Machine-learning estimates, not calculations

ML-predicted r2SCAN+rVV10 gives Au (100) [Fm-3m] on top of FeP$_2$ (001) [Pnnm] (remark: this method failed a lab check: work of separation) a work of interfacial separation of 2.28 J/m2. ML-predicted r2SCAN+rVV10 gives Ba$_2$NF (0001) [R-3m] on top of KZnF$_3$ (100) [Pm-3m] a work of interfacial separation of 0.91 J/m2. ML-predicted r2SCAN+rVV10 gives TaSb$_2$ (10-1) [C2/m] on top of TiIr$_3$ (111) [Pm-3m] a work of interfacial separation of 2.47 J/m2. ML-predicted r2SCAN+rVV10 predicts that the IrO$_2$ (101)–Hf (0001) interface (remark: this method has passed no lab check, and failed one on pairs that react) has a work of separation (WoS) of 6.34 J/m2. ML-predicted r2SCAN+rVV10 gives Pmc21 ScAlN2(110) [wurtzite (10-10)] on Imma Ca3GeO(121) a work of interfacial separation of 1.52 J/m2. ML-predicted r2SCAN+rVV10 gives P63/mcm Ta5N6(0001) on Pm-3m VIr3(111) a work of interfacial separation of 3.33 J/m2. ML-predicted r2SCAN+rVV10 predicts that Immm CsO(011) on I41/a SrMoO4(101) has a work of interfacial separation of 0.49 J/m2. ML-predicted r2SCAN+rVV10 gives Fe (100) [Im-3m] on top of FeNi$_3$ (100) [Pm-3m] a work of interfacial separation of 4.75 J/m2. ML-predicted r2SCAN+rVV10 gives Li$_2$O (111) [Fm-3m] on top of Sr$_2$ZnN$_2$ (001) [I4/mmm] a work of interfacial separation of 0.63 J/m2. ML-predicted r2SCAN+rVV10 gives the Mo-ended Mo$_3$Si (001)–Zn (0001) interface (remark: this method has passed no lab check, and failed one on pairs that react) a work of separation (WoS) of 2.98 J/m2. ML-predicted r2SCAN+rVV10 predicts that ZrSiS (001) [P4/nmm] on top of Ti$_5$Se$_4$ (110) [I4/m] has a work of interfacial separation of 0.79 J/m2. ML-predicted r2SCAN+rVV10 predicts that SrSe (100) [Fm-3m] on top of GeAsSe (001) [Pnna] has a work of interfacial separation of 0.29 J/m2. ML-predicted r2SCAN+rVV10 gives Lu$_2$Ti$_2$O$_7$ (100) [Fd-3m] on top of BeO (11-20) [P6$_3$mc] a work of interfacial separation of 0.97 J/m2. ML-predicted r2SCAN+rVV10 predicts that the Pt-ended PtCoO$_2$ (0001)–Be (0001) interface (remark: this method has passed no lab check, and failed one on pairs that react) has a work of separation (WoS) of 6.18 J/m2. ML-predicted r2SCAN+rVV10 gives Fm-3m Na2Te(110) on I4/mmm Ba4Sb2O(001) a work of interfacial separation of 0.42 J/m2. ML-predicted r2SCAN+rVV10 predicts that Pbam PbZrO3(001) on P4/nmm PbClF(001) has a work of interfacial separation of 1.01 J/m2. ML-predicted r2SCAN+rVV10 gives AlAs (100) [F-43m] on top of ZnGeAs$_2$ (100) [I-42d] a work of interfacial separation of 2.57 J/m2. ML-predicted r2SCAN+rVV10 predicts that Immm V3B4(001) on I4/mcm CuAl2(101) has a work of interfacial separation of 4.04 J/m2. ML-predicted r2SCAN+rVV10 gives I4/mcm Mo2B(101) on P6/mmm YSi2(10-11) a work of interfacial separation of 3.73 J/m2. ML-predicted r2SCAN+rVV10 predicts that Hf (10-11) [P6$_3$/mmc] on top of Na (100) [Im-3m] has a work of interfacial separation of 1.15 J/m2. ML-predicted r2SCAN+rVV10 predicts that Rh (111) [Fm-3m] on top of Cd (10-10) [P6$_3$/mmc] has a work of interfacial separation of 2.94 J/m2. ML-predicted r2SCAN+rVV10 predicts that KLaTe$_2$ (10-14) [R-3m] on top of LaOF (100) [P4/nmm] has a work of interfacial separation of 0.61 J/m2. ML-predicted r2SCAN+rVV10 predicts that Ru (10-10) [P6$_3$/mmc] on top of FeAs$_2$ (010) [Pnnm] (remark: this method failed a lab check: work of separation) has a work of interfacial separation of 3.22 J/m2. ML-predicted r2SCAN+rVV10 predicts that P-3c1 Mg4Ta2O9(0001) on P-3c1 Mg4Nb2O9(0001) has a work of interfacial separation of 2.2 J/m2. ML-predicted r2SCAN+rVV10 predicts that CrB$_4$ (100) [Pnnm] on top of SrN$_2$O$_6$ (100) [Pa-3] (remark: this method failed a lab check: work of separation) has a work of interfacial separation of 2.32 J/m2. ML-predicted r2SCAN+rVV10 gives TbMg (100) [Pm-3m] on top of Sb$_2$Te (0001) [P-3m1] a work of interfacial separation of 2.64 J/m2. ML-predicted r2SCAN+rVV10 gives Cmc21 Rb2S3(010) on Cmce Bi2TeO6(010) a work of interfacial separation of 0.81 J/m2. ML-predicted r2SCAN+rVV10 predicts that W$_5$Si$_3$ (110) [I4/mcm] on top of Mo$_3$Te$_4$ (01-12) [R-3] has a work of interfacial separation of 1.76 J/m2. ML-predicted r2SCAN+rVV10 gives LiC (101) [Immm] on top of NdCuS$_2$ (001) [P2$_1$/c] a work of interfacial separation of 0.49 J/m2. ML-predicted r2SCAN+rVV10 predicts that KZnF$_3$ (110) [Pm-3m] on top of CuI (110) [F-43m] has a work of interfacial separation of 0.51 J/m2. ML-predicted r2SCAN+rVV10 gives I4/mmm WSi2(001) on Pm-3n V3Si(100) a work of interfacial separation of 4.59 J/m2. ML-predicted r2SCAN+rVV10 predicts that the corundum-structured Al$_2$O$_3$ (11−20)–CoAl (110) interface (remark: this method failed a lab check: a work of adhesion's change between two substrates) has a work of separation (WoS) of 1.77 J/m2.